| crystal | theory | remark | p-type barrier height [eV] |
|---|---|---|---|
| Sn4As3 on SiGe(001) | ML-r²SCAN with HSE06 band edges | this method failed a lab check | 0.37 |
| HfW2 on Si(110), with segregated Cl | ML-r²SCAN with HSE06 band edges | this method failed a lab check | 0.75 |
| YSn3 on top of AlGaAs2(001) | ML-r²SCAN with HSE06 band edges | this method failed a lab check | 1.09 |
| ScAu on top of β-Ga2O3(001) | ML-r²SCAN with HSE06 band edges | this method failed a lab check | 4.32 |
| NbPt2 on top of InP(110) | ML-r²SCAN with HSE06 band edges | this method failed a lab check | 0.99 |
| LaNi3 on Si(001), with segregated Se | ML-r²SCAN with HSE06 band edges | this method failed a lab check | 0.80 |
| YPd3 on diamond(001) | ML-r²SCAN with HSE06 band edges | this method failed a lab check | 1.05 |
| Ta3B4 on top of β-Ga2O3(100) | ML-r²SCAN with HSE06 band edges | this method failed a lab check | 3.93 |
| LaRh3 on top of H-terminated diamond(001) | ML-r²SCAN with HSE06 band edges | this method failed a lab check | 1.54 |
| Ta2AlC on CdTe(001) | ML-r²SCAN with HSE06 band edges | this method failed a lab check | 0.93 |
| Y2Au on top of AlN(10-10) | ML-r²SCAN with HSE06 band edges | this method failed a lab check | 3.16 |
| ScGa on Ge(110) | ML-r²SCAN with HSE06 band edges | this method failed a lab check | 0.18 |
| SrVO3 on top of GaN(0001) | ML-r²SCAN with HSE06 band edges | this method failed a lab check | 2.77 |
| RhGa on diamond(001) | ML-r²SCAN with HSE06 band edges | this method failed a lab check | 0.77 |
| W5Si3 on top of Si(110), with Cl segregation | ML-r²SCAN with HSE06 band edges | this method failed a lab check | 0.74 |
| WRh3 on top of 6H-SiC(0001) | ML-r²SCAN with HSE06 band edges | this method failed a lab check | 1.34 |